ML-r²SCAN with hybrid band edges gives the 4H-SiC/a-Si<sub>0.9</sub>Ta<sub>0.1</sub>O<sub>1.25</sub>N<sub>0.53</sub> interface (remark: a learned potential made the glass; this method failed a lab check) an electron barrier of 1.9 eV.

ML-r²SCAN with hybrid band edges gives the GaN/a-Ga<sub>0.7</sub>Ac<sub>0.3</sub>O<sub>1.5</sub> interface (remark: a learned potential made the glass; this method failed a lab check) an electron barrier of 0.8 eV.

ML-r²SCAN with hybrid band edges gives amorphous Mg0.6V0.4O1.6 on Si (remark: a learned potential made the glass; this method failed a lab check) an electron barrier of 0.6 eV.

ML-r²SCAN with hybrid band edges predicts that the 1L MoS<sub>2</sub>/a-Ge<sub>0.8</sub>In<sub>0.2</sub>O<sub>1.9</sub> interface (remark: a learned potential made the glass; this method failed a lab check) has an electron barrier of 0.0 eV.